MoO$_{2}$Se$_{4}$W$_{2}$ (space group P3m1, no. 156) by ML-r2SCAN and r2SCAN+rVV10 => phonon contribution to the static permittivity 0.386
NiRuWZn (space group F$\bar{4}$3m, no. 216) by ML-DFT (r2SCAN) => lowest volume plasmon energy E$_{p}$ 16.7 eV
Li$_{2}$O$_{4}$Rb$_{2}$Si (space group P$\bar{1}$, no. 2), evaluated at temperature T = 300 K by ML-DFT (r2SCAN) => frequency below which phonons contribute 50% of κ$_{L}$ 43.7 1/cm
O$_{3}$PdTe (space group C2/m, no. 12) by ML-r2SCAN+rVV10 => energy spacing of the two uppermost valence bands 0.486 eV